Machine-learning estimates, not calculations

formula, functional, remark, work of separation [J/m^2]
CsCl-type YbPd(111)/β′-NbRu(111), ML-estimated r2SCAN+rVV10, -, 3.33
body-centered tetragonal In(101)/cubic CuI(110), ML-estimated r2SCAN+rVV10, this method failed a lab check: work of separation, 0.49
rhombohedral Al₂O₃(01-12)/orthorhombic Ca₂Si(001), ML-estimated r2SCAN+rVV10, -, 1.15
Pm-3m NbRh3(111) on P4/mmm FePt(101), ML-estimated r2SCAN+rVV10, -, 4.65
P4/nmm ZrSiSe(001) on Fm-3m Au(111), ML-estimated r2SCAN+rVV10, -, 0.75
P-62m TaN(11-20) on Fm-3m CoSi2(110), ML-estimated r2SCAN+rVV10, -, 2.34
hexagonal Nb₂AlC(10-10)/orthorhombic W₂C(101), ML-estimated r2SCAN+rVV10, -, 4.19
Ir(001) in contact with NbN(001), ML-estimated r2SCAN+rVV10, "this method has passed no lab check, and failed one on pairs that react", 4.18
cubic YbHg(110)/B2 ErMg(110), ML-estimated r2SCAN+rVV10, -, 2.22
rhombohedral MgTiO₃(0001)/trigonal CaCd₂As₂(0001), ML-estimated r2SCAN+rVV10, -, 0.81
cubic CoSi₂(110)/rhombohedral CaCO₃(21-34), ML-estimated r2SCAN+rVV10, this method failed a lab check: work of separation, 0.78
tetragonal V₈N(110)/hexagonal MoTe₂(0001), ML-estimated r2SCAN+rVV10, this method failed a lab check: work of separation, 1.68
orthorhombic OsP₂(101)/cubic CdSe(100), ML-estimated r2SCAN+rVV10, -, 1.4
tetragonal Mo₃B₂(100)/cubic InP(110), ML-estimated r2SCAN+rVV10, this method failed a lab check: work of separation, 2.66
perovskite Ti₃AlC(100)/cubic ScAs(100), ML-estimated r2SCAN+rVV10, -, 2.05
tetragonal Sn(110)/cubic LaCd(111), ML-estimated r2SCAN+rVV10, -, 2.46